Surrogate-model predictions

Task: estimate the estimated HSE06 result for the vacancy-Cu pair (V_O–Cuᵢ) in ferroelectric orthorhombic hafnium oxide (remark: shallow levels aren't counted).
Answer: transition level (-4/-3) above E_v 6.05 eV